Estimates from a network trained on simulations

Ag13Cd3Co2Mn2RhSb2 in No. 139; ML-DFT-r2SCAN; cohesive energy: 2.91 eV/atom
GaNaTe2 in No. 33; ML-DFT-r2SCAN; cohesive energy: 2.78 eV/atom
Au3Ba2In5 in No. 72; ML-DFT-r2SCAN; cohesive energy: 3.25 eV/atom
C5H11N3I in No. 14; ML-r2SCAN+rVV10; cohesive energy: 4.15 eV/atom
Au4Sn2Cu in P21/m; ML-DFT-r2SCAN; cohesive energy: 3.44 eV/atom
Li4S5Zn3 in No. 160; ML-DFT-r2SCAN; cohesive energy: 3.33 eV/atom
As6OsPd in No. 150; ML-r2SCAN+rVV10; cohesive energy: 4.15 eV/atom
Cu7Ni4Pd in No. 2; ML-DFT-r2SCAN; cohesive energy: 4.14 eV/atom
Al2CaMg2N4 in No. 8; ML-DFT-r2SCAN; cohesive energy: 4.79 eV/atom
La4Mg3 in No. 139; ML-DFT-r2SCAN; cohesive energy: 3.03 eV/atom
CuRh2Ta in No. 225; ML-DFT-r2SCAN; cohesive energy: 6.17 eV/atom
ErNi5Rh6 in Cmmm; ML-DFT-r2SCAN; cohesive energy: 5.17 eV/atom
CoGa5HfIrRh7 in No. 22; ML-DFT-r2SCAN; cohesive energy: 5.33 eV/atom
Ba2FeMg3Sc2 in No. 139; ML-DFT-r2SCAN; cohesive energy: 2.65 eV/atom
Mg3S5Ti in No. 13; ML-r2SCAN+rVV10; cohesive energy: 4.44 eV/atom
Fe6HfPt3SiV4 in No. 51; ML-DFT-r2SCAN; cohesive energy: 5.33 eV/atom
La5PdSe4 in No. 139; ML-r2SCAN+rVV10; cohesive energy: 5.60 eV/atom
Zr2PtZn2 in C2/m; ML-DFT-r2SCAN; cohesive energy: 4.61 eV/atom
Mg8Si3NiPt3 in Immm; ML-DFT-r2SCAN; cohesive energy: 3.85 eV/atom
LuSnSbS5 in P-4; ML-r2SCAN+rVV10; cohesive energy: 4.25 eV/atom
I6NbTl in No. 146; ML-r2SCAN+rVV10; cohesive energy: 2.77 eV/atom
Ni2AuSn in Pmmn; ML-DFT-r2SCAN; cohesive energy: 4.08 eV/atom
Ga2GeSc3 in No. 194; ML-DFT-r2SCAN; cohesive energy: 4.28 eV/atom
Ni3Ba in I4/mmm; ML-DFT-r2SCAN; cohesive energy: 3.91 eV/atom